# Properties predicted by machine learning (not first-principles results)

crystal & symmetry & functional & N(EF) [per eV per atom] \\
\hline
U2Zn2Ge & P4_2/mnm, No. 136 & ML-r2SCAN & 0.73 \\
Cu6CoSrS8 & R-3m, No. 166 & ML-r2SCAN & 0.431 \\